Estimates, from a fitted model

Columns: ML-estimated Debye temperature [kelvin]; ML-estimated volume per atom [Å³]; ML-estimated highest phonon frequency [cm⁻¹]
Pb₂MnNiSO₃, 224 16.42 590
NbSeO, 259 17.51 600
Gd₇Pt₃, 173 26.5 150
BaInCoF₇, 309 14.03 580
CoPdGe, 308 13.26 270
ZnCl₁.₉₄Br₀.₀₆, 185 25.7 330
YTl₂Ni₅, 254 15.38 270
BaIn₂Ag₂GeSe₇, 181 27.1 280
Nb₅Li₄Si₄, 464 15.36 510
YbAl4Pt [Cmcm], 337 17.83 360
YCo, 292 20.0 210
ScCoC₂ [Amm2], 604 10.48 1200
Mn2SiN4, 596 11.01 1100
YGa₁.₈Al₀.₂, 336 20.9 310
FeSiPt, 295 13.31 390
FeZnP₄O₈, 407 12.83 1200
Zr10SrAs5, 289 20.7 280
Eu₂W₂O₇, 360 13.52 720
NbGaGe, 392 16.14 280
NaZnSe, 241 21.9 240
Sr7Cu3TeS3O21, 357 13.52 1100
Fe₀.₈₆P₀.₁₄, 403 11.61 390
CeGa₃Ni, 290 18.13 260
Ge₀.₉Si₀.₁As₁.₄S₀.₅, 257 23.5 450
GdMn2Bi2Se2O4, 237 17.46 480
Zr₀.₁Mn₀.₉, 426 13.46 320
AuSe3O9F3, 196 15.04 1000
YRe₂SiC₀.₉₇N₀.₀₃, 343 15.31 730
Hf₇Sc₃, 245 23.1 170
LaAl₁₂Ru₄, 434 16.10 430
RbZnBi, 159 34.7 170
ReAs, 312 15.59 270